Crystal & Symmetry & Case & Theory & Remark & Result \\
\hline
cubic BaF$_{2}$ (111) on top of rhombohedral Cs$_{2}$O (0001) & - & - & ML-r2SCAN+rVV10 with HSE06 band edges & - & VBM of the film relative to the substrate -6.57 eV \\
Mg$_{8}$ZnCu$_{3}$F$_{24}$ & P4$_{3}$ & - & ML-r2SCAN+U and HSE06 & - & static dielectric constant κ 6.07 \\
hexagonal NiSb (10-10)/c-BN (110) Schottky contact & - & - & ML-r2SCAN+rVV10 with HSE06 band edges & this method failed a lab check & n-type SBH 2.81 eV \\
ordered Mg$_{0.25}$Cd$_{0.25}$Zn$_{0.5}$S & I-4 & - & ML-DFT-r2SCAN & - & ion-clamped dielectric constant (r²SCAN) 4.97 \\
amorphous Si49Al32Zr19 oxide & - & - & ML-r2SCAN+rVV10 & a learned potential made the glass & energy of formation -3.14 eV atom⁻¹ \\
hexagonal V$_{2}$AlC (0001)/rhombohedral Ba$_{3}$W$_{2}$O$_{9}$ (01-12) stack & - & - & ML-r2SCAN+rVV10 & this method failed a lab check & work of interfacial separation 1.80 J/m² \\
AmGa$_{3}$(BO$_{3}$)$_{4}$ & R32 & - & ML-DFT-r2SCAN & - & optical dielectric constant 3.57 \\
Mg$_{5}$Ag$_{9}$ & Cm & interstitial silver (Ag$_{\mathrm{i}}$) diffusion, path: the easiest & ML-r2SCAN on a learned potential's paths & - & diffusion energy barrier 0.13 eV \\